Estimates for ideal, clean interfaces

surrogate r2SCAN+rVV10 gives cubic HoHg (111)/cubic Li (110) a work of separation of 1.59 J/m².
surrogate r2SCAN+rVV10 gives tetragonal AgAlS2 (101)/orthorhombic PdSe2 (001) a work of separation of 0.38 J/m².
surrogate r2SCAN+rVV10 predicts that Im-3m K(100) on P4/mmm NbIr(110) has a work of separation of 1.09 J/m².
surrogate r2SCAN+rVV10 predicts that Pb (111) on top of M′-fergusonite-type YTaO4 (010) (remark: this method failed a lab check: a work of adhesion's change between two substrates) has a work of separation of 0.44 J/m².
surrogate r2SCAN+rVV10 predicts that cubic HfW2 (100)/cubic LaPt2 (110) has a work of separation of 4.1 J/m².
surrogate r2SCAN+rVV10 predicts that cubic Ag (100)/hexagonal NbB2 (10-11) has a work of separation of 2.21 J/m².
surrogate r2SCAN+rVV10 gives Pt3Sn (111) on top of ruthenium diboride-type OsB2 (110) (remark: this method has passed no lab check, and failed one on pairs that react) a work of separation of 3.26 J/m².
surrogate r2SCAN+rVV10 gives hexagonal Ta2GaC (0001)/TiSi2 (010) (Cmcm) a work of separation of 4.59 J/m².
surrogate r2SCAN+rVV10 gives tetragonal Ta5Si3 (101)/orthorhombic CaNb2O6 (100) (remark: this method failed a lab check: work of separation) a work of separation of 1.47 J/m².
surrogate r2SCAN+rVV10 predicts that hexagonal MoP (10-11)/tetragonal HfH2 (101) has a work of separation of 3.25 J/m².
surrogate r2SCAN+rVV10 predicts that tetragonal In (101)/orthorhombic LaAsTe (001) (remark: this method failed a lab check: work of separation) has a work of separation of 0.85 J/m².
surrogate r2SCAN+rVV10 predicts that tetragonal Zr3Te (100)/cubic ZrRh3 (100) has a work of separation of 4.22 J/m².
surrogate r2SCAN+rVV10 gives cubic HoRh (111)/cubic SrTl (111) a work of separation of 2.27 J/m².
surrogate r2SCAN+rVV10 gives rhombohedral Ga2O3 (0001)/trigonal Ba5Nb4O15 (0001) a work of separation of 1.47 J/m².
surrogate r2SCAN+rVV10 predicts that Fm-3m ZrB12(111) on P6/mmm LaZn5(0001) has a work of separation of 4.28 J/m².
surrogate r2SCAN+rVV10 predicts that cubic Pd3Sn (100)/monoclinic MgV2O6 (10-1) (remark: this method failed a lab check: work of separation) has a work of separation of 1.04 J/m².
surrogate r2SCAN+rVV10 gives Cd (0001) on top of Si3N4 (0001) (β-silicon nitride type) (remark: this method failed its lab check) a work of separation of 0.94 J/m².
surrogate r2SCAN+rVV10 predicts that rhombohedral Sr3P2O8 (0001)/tetragonal SmSF (001) has a work of separation of 0.41 J/m².
surrogate r2SCAN+rVV10 predicts that Cmcm LaRh(010) on Pnma TlAgTe(100) (remark: this method failed a lab check: work of separation) has a work of separation of 1.26 J/m².
surrogate r2SCAN+rVV10 gives hexagonal HfB2 (0001)/rhombohedral B6P (0001) (remark: this method failed a lab check: work of separation) a work of separation of 6.09 J/m².
surrogate r2SCAN+rVV10 predicts that hexagonal CuS (0001)/tetragonal Ta2Se (001) has a work of separation of 0.63 J/m².
surrogate r2SCAN+rVV10 predicts that orthorhombic SrRuO3 (010)/orthorhombic Sb2S3 (101) (remark: this method failed a lab check: work of separation) has a work of separation of 1.33 J/m².